Machine-learning estimates, not calculations

| formula | functional | remark | work of separation [J/m²] |
|---|---|---|---|
| orthorhombic CuTe(001)/monoclinic Co₂Al₉(011) interface | estimated r2SCAN+rVV10 | - | 0.76 |
| NaCl-type ThP(100)/hexagonal Sc₂O₂S(0001) interface | estimated r2SCAN+rVV10 | this method failed a lab check: work of separation | 0.85 |
| cubic Ge(110)/rhombohedral NaHF₂(011̄2) interface | estimated r2SCAN+rVV10 | - | 0.27 |
| cubic TaC(100)/tetragonal BaNb₄O₆(001) interface | estimated r2SCAN+rVV10 | - | 1.17 |
| P4/mbm Ta3B2(100) on Pm-3m LuMg(110) | estimated r2SCAN+rVV10 | - | 3.5 |
| hexagonal AuSn(101̄0)/orthorhombic Cr₃C₂(101) interface | estimated r2SCAN+rVV10 | - | 2.35 |
| Fm-3m LuN(100) on R-3m YOF(0001) | estimated r2SCAN+rVV10 | - | 0.92 |
| tetragonal Mo₂N(101)/tetragonal YSi₂(103) interface | estimated r2SCAN+rVV10 | - | 4.03 |